Surrogate-model predictions for known or invented materials

* TbAgPI (R-3m, No. 166): ML-r2SCAN+rVV10 formation energy -1.15 eV/atom
* La₅Se₇ (P-1, No. 2): ML-r2SCAN+rVV10, quasi-harmonic to first order mean linear thermal expansion at 300 K by r2SCAN 10.8 10⁻⁶/K
* Cu₂SnGeSe₄ (I-42m, No. 121), vacancy-mediated copper self-diffusion, ion charge: 1, path: the easiest: ML-r2SCAN on a learned potential's paths migration barrier 0.74 eV
* AgCu₂NiO₂(BaO₄)₂ (P1, No. 1): ML-r2SCAN meta-GGA hole mass 5.4 m_e
* V₄Mn₅Si (P4/mmm, No. 123): ML-r2SCAN meta-GGA shear modulus 87 GPa
* amorphous aluminum hafnium yttrium oxide (Hf/(Al+Hf+Y) = 0.07, Y/(Al+Hf+Y) = 0.07): ML-r2SCAN+rVV10 (remark: a learned potential made the glass) density 3.93 g/cm³
* ZnGeP₂ (101) (I-42d)/PbSe (100) (Fm-3m): ML-r2SCAN+rVV10 (remark: this method failed a lab check) work of separation 0.59 J/m²
* Ir on H-terminated diamond(110): ML-r2SCAN meta-GGA interface energy 1.98 J/m²